Surrogate-model predictions

We ran estimated HSE06 on As substituting for N next to a Se atom occupying a N site in 2H-AlN and found that its complex binding energy with E_F at mid-gap is 0.03 eV. When the 1NN complex of Zr substituting for La with a single N interstitial in hexagonal La2O3 (P-3m1) is calculated with surrogate HSE06, the fixed-charge binding energy (q = +2) is 0.5 eV. We ran ML-predicted HSE06 on a complex of one Si atom in place of a host Zn atom and B substituting for Zn at nearest-neighbour separation in wurtzite ZnO (P63mc) and found that its complex binding energy with E_F at mid-gap is -0.72 eV. We ran ML-HSE06 on N on O's site next to interstitial Ni in HfSiO4 (I41/amd) (remark: shallow levels aren't counted) and found that its thermodynamic charge transition level (+2/+1) from the valence band is 1.95 eV. We ran ML-predicted HSE06 on the 1NN complex of a single O vacancy with one Co atom in an interstitial position in litharge-type SnO and found that its fixed-charge binding energy for v_O(0) + Co_i(+2) → v_O–Co_i(+2) is 0.84 eV. When Ga at a Si site next to Mo replacing a Si atom in sinoite (Si2N2O) is calculated with ML-HSE06, the charge-conserving binding energy for Ga_Si(-1) + Mo_Si(-1) → Ga_Si–Mo_Si(-2) is -0.57 eV. When a nearest-neighbor pair of magnesium replacing a tungsten atom and bromine replacing a selenium atom in bulk 2H-WSe2 is calculated with ML-HSE06 (remark: shallow levels aren't counted), the 0/-1 level below the conduction band minimum is 1.13 eV. When the 1NN complex of the Al-on-Hf substitution with a single O interstitial in monoclinic HfO2 is calculated with ML-estimated HSE06, the complex binding energy, Al_Hf(-1) + O_i(0) → Al_Hf–O_i(-1) is 0.63 eV. We ran ML-HSE06 on the Mn_i-O_i pair in c-Si (remark: shallow levels aren't counted) and found that its ε(+2/+1) referenced to the valence band edge is 0.2 eV. We ran ML-predicted HSE06 on substitutional P on the Si site directly beside an extra Li atom between lattice sites in α-quartz SiO2 (remark: shallow levels aren't counted) and found that its energy of the 0/-2 transition above the valence band top is 7.59 eV. We ran ML-estimated HSE06 on calcium substituting for yttrium next to manganese at an yttrium site in bixbyite Y2O3 and found that its equilibrium binding energy at the conduction band's bottom is -0.37 eV. When a vacancy of Ge next to interstitial Na in SiGe, ordered as zinc blende (the real alloy is random) is calculated with ML-HSE06 (remark: shallow levels aren't counted), the (-1/-2) level measured from the valence band maximum is 0.76 eV. When a vacancy of Al next to interstitial C in theta-Al2O3 (C2/m) is calculated with ML-predicted HSE06, the binding energy associated with v_Al(-1) + C_i(+2) → v_Al–C_i(+1) is 5.23 eV. We ran ML-estimated HSE06 on nitrogen in place of one fluorine atom next to substitutional tantalum on the calcium sublattice in fluorite CaF2 (remark: shallow levels aren't counted) and found that its +4/+3 charge-state transition energy above the VBM is 1.3 eV. When Cd on Ga's site next to Ga on Zn's site in InGaZnO4 (P2/m) (an ordered alloy) is calculated with surrogate HSE06, the binding energy associated with Cd_Ga(-1) + Ga_Zn(+1) → Cd_Ga–Ga_Zn(0) is 0.46 eV. We ran ML-predicted r2SCAN on the Mn_C–V_C complex with charge 0 in C (diamond-cubic) and found that its migration barrier is 7.46 eV. We ran estimated HSE06 on the C_Ga substitutional defect as a nearest neighbour of Ta substituting for Ga in zinc-blende GaAs and found that its complex binding energy, C_Ga(0) + Ta_Ga(0) → C_Ga–Ta_Ga(0) is 0.48 eV. When substitutional lithium on the gallium sublattice next to an O_i interstitial in β-Ga2O3 is calculated with estimated HSE06 (remark: shallow levels aren't counted), the thermodynamic charge transition level (-2/-4) from the valence band is 4.1 eV. We ran surrogate HSE06 on the N_Si-Pd_Si pair in 4H-SiC (P63mc) and found that its binding energy for N_Si(+1) + Pd_Si(-1) → N_Si–Pd_Si(0) is 1.03 eV. When the 1NN complex of a single Ta atom replacing Zr with a single Ni interstitial in monoclinic ZrO2 (P21/c) is calculated with ML-HSE06, the binding energy (positive if they attract) (Fermi level at mid-gap) is -0.12 eV. When fluorine replacing a nitrogen atom next to a Se_N substitution in c-BN is calculated with ML-HSE06, the stabilization energy of the pair in F_N(+1) + Se_N(+1) → F_N–Se_N(+2) is -0.31 eV. When Fe_Mg with a neighbouring V_Mg [0] in MgO (Fm-3m) (rock-salt) is calculated with ML-estimated HSE06, the migration barrier is 2.6 eV. When a vacancy left by a missing Zr atom paired with a vacancy left by a missing Zr atom at nearest-neighbour distance in HfZrO4 (Pc) (an ordered alloy) is calculated with estimated HSE06, the binding energy (positive if they attract) (between neutral defects) is 1.46 eV. We ran ML-HSE06 on interstitial H next to interstitial Li in bulk 2H-MoS2 and found that its binding energy evaluated at the valence band's top is -0.33 eV. When B at a Zr site paired with substitutional Mo on the Si sublattice in zircon-type ZrSiO4 is calculated with estimated HSE06 (remark: shallow levels aren't counted), the position of the +1/0 level above the VBM is 3.34 eV. When substitutional Sr on the Ge sublattice paired with interstitial Li in alpha-quartz GeO2 is calculated with ML-estimated HSE06 (remark: shallow levels aren't counted), the position of the +2/+1 level above the VBM is 0.51 eV. When H(i)^-1 in LaAlO3 (R-3c) (rhombohedral) is calculated with estimated r2SCAN, the migration barrier is 1.04 eV. When Cl_N–V_N pair carrying total charge +1 in wurtzite GaN is calculated with ML-estimated r2SCAN, the activation energy for migration is 4.32 eV. We ran ML-estimated r2SCAN on Cu_C with a neighbouring V_C in TiC (Fm-3m) (rock-salt) and found that its migration enthalpy is 4.34 eV. When the +1 state of N in interstitial configuration in AlAs (F-43m) (zinc-blende) is calculated with ML-r2SCAN, the kinetic barrier to long-range diffusion is 1.47 eV. When Nb on interstitial sites, q = +3 in YOF (R-3m) (rhombohedral) is calculated with surrogate HSE06, the rate-limiting migration barrier is 2.18 eV. When tungsten in place of one beryllium atom beside substitutional chlorine on the oxygen sublattice in wurtzite BeO is calculated with ML-estimated HSE06, the binding energy (positive if they attract) (Cl_O(+1) + W_Be(+3) → Cl_O–W_Be(+4)) is -1.82 eV.